# Properties predicted by machine learning (not calculations)

[ML-r2SCAN] SnZr8Ba9O27 (P-31m), (10-11) face: surface energy γ = 1.26 J/m^2
[ML-r2SCAN] Sn2BaCl6 (C2/m), (4 0 -3) face: surface energy γ = 0.11 J/m^2
[ML-r2SCAN] Pt3ZnScHf (P-3m1), (10-12) face: surface energy γ = 1.54 J/m^2
[ML-r2SCAN] Pt2Sc4C (Fd-3m), (2 1 1) face: surface energy γ = 1.67 J/m^2
[ML-r2SCAN] Bi3Ni12Co7 (P6_3/mmc), (20-23) face: surface energy γ = 1.30 J/m^2
[ML-r2SCAN] W10Y4BrN15 (P2/m), (0 0 1) face: surface energy γ = 0.16 J/m^2
[ML-r²SCAN+rVV10] Ba2Te (P-3m1), (0001) face: surface energy γ = 0.38 J/m^2
[ML-r2SCAN] CuLi3 (Pm-3m), (2 2 1) face: surface energy γ = 0.60 J/m^2
[ML-r2SCAN] cadmium diphosphate (C2/c), (1 1 0) face: surface energy γ = 0.61 J/m^2
[ML-r2SCAN] Ti3SN4 (Pmn2_1), (2 1 0) face: surface energy γ = 0.98 J/m^2
[ML-r²SCAN+rVV10] C9H6O4Zn (P2_1/c), (1 1 2) face: surface energy γ = 0.30 J/m^2
[ML-r2SCAN] AgAl5S8 (C2/m), (20-1) surface: surface energy γ = 0.37 J/m^2
[ML-r2SCAN] Lu2OCl4 (P4_2/n), (3 1 0) face: surface energy γ = 0.30 J/m^2
[ML-r²SCAN+rVV10] Zn2GeSiP4 (I-42m), (0 0 1) face: surface energy γ = 1.14 J/m^2
[ML-r2SCAN] Tb2CdS4 (Pnma), (101) surface: surface energy γ = 0.72 J/m^2
[ML-r2SCAN] Zr2CdO2 (R-3m), (0001) face: surface energy γ = 0.80 J/m^2